Surrogate-model predictions

When Pm-3m VIr3(100) on Fd-3m HfW2(111) is calculated with estimated r2SCAN+rVV10, the work of interfacial separation is 6.44 J/m².